Compound & Symmetry & System & Theory & Remark & Result \\
\hline
hexagonal PdTe (0001)/tetragonal Ca$_{4}$As$_{2}$O (001) & - & - & ML-r²SCAN+rVV10 & this method failed a lab check & work of interfacial separation 1.21 J/m² \\
CaRu$_{2}$Si$_{2}$ & I4/mmm, tetragonal & - & ML-r2SCAN & - & bare plasma frequency ω$_{pl}$ 3.24 eV \\
ordered K$_{1.5}$Rb$_{1.5}$LiZnP$_{2}$ & R-3m, rhombohedral & - & ML-r²SCAN+rVV10 & - & formation energy -0.54 eV atom⁻¹ \\
Sr$_{x}$Pb$_{1-x}$ZrO$_{3}$ (x = 0.5)/Ca$_{x}$Pb$_{1-x}$ZrO$_{3}$ (x = 0.5) interface grown on Ba$_{0.5}$Sr$_{0.5}$HfO$_{3}$(001) & - & - & an ML model of a dielectric-dependent hybrid + SOC & this method failed a lab check & E$_{c}$(Ca$_{0.5}$Pb$_{0.5}$ZrO$_{3}$) - E$_{c}$(Sr$_{0.5}$Pb$_{0.5}$ZrO$_{3}$) 0.18 eV \\
amorphous Ge45Sb4Te27Se24 & - & - & ML-r²SCAN+rVV10 & a learned potential made the glass & E-modulus 28.5 GPa \\
Cmcm ZrSi(001) on Fddd Sc2S3(001) & - & - & ML-r²SCAN+rVV10 with HSE06 band edges & this method failed a lab check & Schottky barrier height for electrons 0.24 eV \\
ordered MgAl$_{0.5}$Ga$_{1.5}$Si$_{2}$ & P-3m1, trigonal & - & ML-HSE06 & - & predicted VBM–CBM gap 0.00 eV \\
a-Se$_{0.53}$Ge$_{0.35}$S$_{0.09}$Sb$_{0.03}$ & - & - & ML-r²SCAN+D3 & a learned potential made the glass & predicted band gap excluding tail states 1.66 eV \\
SrLa2In2O7 & P42/mnm & Zr on La's site, in the growth that favours it most & ML-r²SCAN with HSE06 band edges & further charges may be stable & defect formation energy at mid-gap 0.86 eV \\
NiLaAlO4 & P4122 & neutral O vacancy, O-rich & ML-r²SCAN+U & - & E$_{f}$ 5.84 eV \\
Na$_{3}$MgFe$_{2}$(PO$_{4}$)$_{3}$ & C2/m, monoclinic & - & ML-r²SCAN+U, with HSE06's ε∞ & - & total (electronic + ionic) dielectric constant 10.0 \\
a-Ga$_{0.31}$Si$_{0.27}$Te$_{0.25}$Se$_{0.17}$ & - & - & ML-r²SCAN+D3 & a learned potential made the glass & formation energy -0.23 eV atom⁻¹ \\
ZnSe/Si$_{1-x}$Ge$_{x}$ (x = 0.28125) interface grown on GaAs(001) & - & - & ML-HSE06 + SOC & this method failed a lab check & E$_{c}$(Si$_{0.71875}$Ge$_{0.28125}$) - E$_{c}$(ZnSe) -0.41 eV \\
Bi & R-3m, rhombohedral & dilute limit of Ag doping & ML-r²SCAN+rVV10 & - & heat of solution with respect to the pure elemental solute 1.09 eV \\
monolayer GaSe/Ru (11-20) & - & - & ML-r²SCAN+rVV10 with HSE06 band edges & this method failed a lab check & Schottky barrier height for electrons 1.04 eV \\
monolayer BiOI/In (101) & - & - & ML-r²SCAN+rVV10 with HSE06 band edges & this method failed a lab check & Schottky barrier height for electrons -0.44 eV \\